Estimated by a model fitted to DFT

Formula; Space group; Case; Functional; Remark; Result
polar orthorhombic HfO2; Pca21, #29; P-Sr pair (PO–SrHf); surrogate HSE06 hybrid DFT; shallow levels aren't counted; charge-state transition level (1+/3+) referenced to the VBM 2.47 eV
4H-SiC; P63mc; B on C's site next to interstitial Fe; ML-estimated HSE06 hybrid DFT; shallow levels aren't counted; charge-state transition level (0/1+) referenced to the VBM 1.23 eV
cubic diamond (C); -; Ba-Cu pair (Ba(C)–Cu(i)); surrogate HSE06 hybrid DFT; shallow levels aren't counted; charge-state transition level (0/1+) referenced to the VBM 1.72 eV
α-Al2O3; -; Li-F pair (Li(Al)–F(i)); surrogate HSE06 hybrid DFT; shallow levels aren't counted; charge-state transition level (3-/2-) referenced to the VBM 3.09 eV
AlN; -; Sr-H pair (Sr(Al)–H(i)); ML-HSE06 hybrid DFT; shallow levels aren't counted; charge-state transition level (1+/2+) referenced to the VBM 0.23 eV
c-In2O3; -; Mo-vacancy pair (MoIn–VO); ML-predicted HSE06 hybrid DFT; shallow levels aren't counted; charge-state transition level (4+/5+) referenced to the VBM 0.98 eV
monoclinic ZrO2; P21/c; Sr on Zr's site next to interstitial O; ML-HSE06 hybrid DFT; shallow levels aren't counted; charge-state transition level (2-/0) referenced to the VBM 1.72 eV
β-Ga2O3; C2/m; Al on Ga's site next to Si on O's site; ML-HSE06 hybrid DFT; shallow levels aren't counted; charge-state transition level (4+/5+) referenced to the VBM 0.78 eV
alpha-quartz SiO2; P3221, #154; Hf-Si pair (HfSi–SiO); estimated HSE06 hybrid DFT; shallow levels aren't counted; charge-state transition level (3+/4+) referenced to the VBM 0.96 eV
BN; F-43m; Hf on B's site next to interstitial H; ML-predicted HSE06 hybrid DFT; shallow levels aren't counted; charge-state transition level (0/2+) referenced to the VBM 2.8 eV
β-Si3N4; -; Be-In pair (BeSi–InSi); ML-estimated HSE06 hybrid DFT; shallow levels aren't counted; charge-state transition level (0/1+) referenced to the VBM 0.1 eV
wurtzite GaN; P63mc; Nb on Ga's site next to Sc on Ga's site; ML-predicted HSE06 hybrid DFT; shallow levels aren't counted; charge-state transition level (0/1+) referenced to the VBM 2.71 eV
diamond cubic Si; Fd-3m; C on Si's site next to interstitial K; ML-predicted HSE06 hybrid DFT; shallow levels aren't counted; charge-state transition level (1-/1+) referenced to the VBM 1.1 eV
InGaZnO4; P2/m, #10; As-Zr pair (AsGa–ZrIn), modeled as an ordered alloy; ML-predicted HSE06 hybrid DFT; shallow levels aren't counted; charge-state transition level (1+/3+) referenced to the VBM 2.42 eV
HfZrO4; Pc; In on Zr's site next to interstitial H, an ordered alloy; ML-HSE06 hybrid DFT; shallow levels aren't counted; charge-state transition level (2-/0) referenced to the VBM 4.17 eV
HfSiO4; I41/amd, #141; O-Sr pair (OSi–SrSi); ML-HSE06 hybrid DFT; shallow levels aren't counted; charge-state transition level (3-/2-) referenced to the VBM 4.89 eV